Machine-learning estimates, not calculations

{"formula": "monoclinic HfO2", "sg": "P21/c", "case": "complex formed by Mn substituting for Hf and Zr substituting for Hf", "xc": "estimated DFT-HSE06", "binding energy ((Mn_Hf-Zr_Hf)⁻³ from Mn_Hf⁻³ + Zr_Hf⁰, isolated defects minus complex) [eV]": 0.11}
{"formula": "monoclinic ZrO2", "case": "complex formed by Mg substituting for Zr and Sn substituting for Zr", "xc": "ML-DFT-HSE06", "binding energy ((Mg_Zr-Sn_Zr)⁰ from Mg_Zr⁰ + Sn_Zr⁰, isolated defects minus complex) [eV]": 0.32}